Crystal, Theory, Remark, Separation work [J m-2]
silicon carbide (110) (F4̄3m) on top of tetragonal copper indium diselenide (101), ML-r2SCAN+rVV10, this method failed a lab check, 1.4
hexagonal zirconium (0001) on top of trigonal Sb₂Te (0001), ML-r2SCAN+rVV10, this method failed a lab check, 2.2
orthorhombic magnesium tetraboride (001) on top of tetragonal potassium tetrafluoroaluminate (102), ML-r2SCAN+rVV10, this method failed a lab check, 0.7
P4/mmm TiAl(001) on Pnma Ca2Sn(100), ML-r2SCAN+rVV10, this method failed a lab check, 1.8
Pm-3m ScPt(110) on P63mc GaN(10-10), ML-r2SCAN+rVV10, this method failed a lab check, 2.5
F-43m TbNiSb(100) on Cc Cu2SiSe3(010), ML-r2SCAN+rVV10, this method failed a lab check, 1.4
Fm-3m Ca(100) on Fm-3m Th(100), ML-r2SCAN+rVV10, this method failed a lab check, 1.3
"α-V₃S (110) on top of rock-salt magnesium oxide (100), coincidence cell 2", ML-r2SCAN+rVV10, this method failed a lab check, 1.0
hexagonal indium nitride (0001)A on top of trigonal MgO₂H₂ (0001), ML-r2SCAN+rVV10, this method failed a lab check, 0.8
"c-BN (110) on top of tetragonal tantalum dioxide (100), coincidence cell 2", ML-r2SCAN+rVV10, this method failed a lab check, 1.6
hexagonal tungsten carbide (101̄0) on top of cubic zinc sulfide (110), ML-r2SCAN+rVV10, this method failed a lab check, 0.9
orthorhombic platinum silicide (101) on top of hexagonal ruthenium (0001), ML-r2SCAN+rVV10, this method failed a lab check, 4.0
tetragonal silver indium sulfide (101) on top of KSbS₂ (0001) (R3̄m), ML-r2SCAN+rVV10, this method failed a lab check, 0.4
"cubic Ta₃Al₂C (100) on top of CaFe2O4-type strontium yttrium oxide (100), coincidence cell 3", ML-r2SCAN+rVV10, this method failed a lab check, 1.8
tetragonal pentavanadium trisilicide (100) on top of trigonal AgScSe₂ (101̄0), ML-r2SCAN+rVV10, this method failed a lab check, 2.4
trigonal Co₂AlSi₂ (112̄0) on top of titanium dioxide (110) (P4₂/mnm), ML-r2SCAN+rVV10, this method failed a lab check, 1.1
hexagonal AuSn (101̄1) on top of fluorite-type nickel disilicide (111), ML-r2SCAN+rVV10, this method failed a lab check, 1.8
rhombohedral LiPb (011̄2) on top of 6H silicon carbide (101̄0), ML-r2SCAN+rVV10, this method failed a lab check, 2.4
orthorhombic Ag₃Sn (100) on top of orthorhombic Si₂CN₄ (100), ML-r2SCAN+rVV10, this method failed a lab check, 0.9
"Pm-3m HoRh(110) on Pm-3m KMgF3(100), fit 2", ML-r2SCAN+rVV10, this method failed a lab check, 0.8
Pm-3m YZn(110) on I41/amd Mg2NF(001), ML-r2SCAN+rVV10, this method failed a lab check, 1.1
cubic MgPd (110) on top of rock-salt potassium fluoride (100), ML-r2SCAN+rVV10, this method failed a lab check, 0.4
tetragonal TiAlN₂ (001) [rock salt (100)] on top of tetragonal molybdenum disilicide (001), ML-r2SCAN+rVV10, this method failed a lab check, 2.7
Im-3m W(110) on Fd-3m ZnAl2O4(100), ML-r2SCAN+rVV10, this method failed a lab check, 2.7